Approximate values from a learned model for materials that may not exist (not first-principles results)

glassy Al₀.₆₄Si₀.₂₅B₀.₁₁O₀.₆₂N₀.₆₇; ML-r²SCAN with HSE06's shift (remark: a learned potential made the glass; this method failed a lab check); estimated optical band gap (Tauc) 4.76 eV
Na2Li3NbSi2O8 (Cmcm); ML-DFT (r2SCAN); static dielectric constant ε0 9.2
monoclinic NaCrO₃F (P2₁/m); ML-hybrid DFT (HSE06); estimated VBM–CBM gap 3.96 eV
Ga₂AsSb (110) with a RhSn₂ overlayer; ML-r²SCAN with HSE06 band edges (remark: this method failed a lab check); ΦBn 0.19 eV
amorphous Al43Ti42Ge15 oxide; ML-DFT (r2SCAN) (remark: a learned potential made the glass); ε(0) 14.6
crystalline PtZrN2 on amorphous HfO2; ML-DFT (r2SCAN) (remark: a learned potential made the glass); rigid work of separation 2.06 J/m^2
SrTi₀.₅Zr₀.₅O₃/KSb₀.₇₅Nb₀.₂₅O₃, (001) orientation, at the in-plane lattice constant of BiAl₀.₇₅Lu₀.₂₅O₃; an ML model of a dielectric-dependent hybrid with spin–orbit coupling (remark: this method failed a lab check); conduction band discontinuity ΔEc (positive if higher in the second layer) -1.52 eV
1L BiOBr/Cu₃Au (111); ML-r²SCAN+rVV10 with HSE06 band edges (remark: this method failed a lab check); ΦBn -0.33 eV
Mg5(CO3)4(OH)2·4H2O (P21/c); ML-r²SCAN+rVV10; effective mass of holes 17.1 m_0
tetragonal Mn₃Te₂O₈ (I4₁/a); ML-r²SCAN+U (remark: without LO-TO splitting); highest-frequency Γ mode without LO–TO splitting 757 1/cm
Al (Fm-3m), dilute Zn solute; ML-DFT (r2SCAN); solution energy relative to the elemental solute 0.18 eV
rhombohedral Ge₅S₆ (0001) (R3̄m); an ML model of the study of adsorption in HSE06+D4 (starting from r²SCAN+rVV10's structures); HSE06-D4 adsorption energy of CO -0.11 eV